formula, space group, theory, interband imaginary permittivity ε″ at 0.75 eV
Ca5 Mn2 Y1, I4/mcm, ML-r2SCAN meta-GGA, 40.9
B2 Ho1 Ru2, Fddd, ML-r2SCAN meta-GGA, 25.7
Ba1 Pt1 Rh1 Zn1, F-43m, ML-r2SCAN meta-GGA, 22.0
Hf2 Rh3 V2, R-3m, ML-r2SCAN meta-GGA, 44.1
Mg3ZnRh2AuF, P2, ML-r2SCAN meta-GGA, 34.3
Ga1 S8 Sc4, F-43m, ML-r2SCAN meta-GGA, 3.76
In4 Pd1 Y1, I4/mcm, ML-r2SCAN meta-GGA, 52
B1 Pd6 Sb2, C2/m, ML-r2SCAN meta-GGA, 40.2
Mn2 Ni1 Sn3, Cmmm, ML-r2SCAN meta-GGA, 41.6
Ag3 Ca2 Ga1 Ge4, P-4m2, ML-r2SCAN meta-GGA, 26.5
Au12 B3 Cu1 Y3, P4mm, ML-r2SCAN meta-GGA, 55
Cu2NbAl3, P63/mmc, ML-r2SCAN meta-GGA, 34.4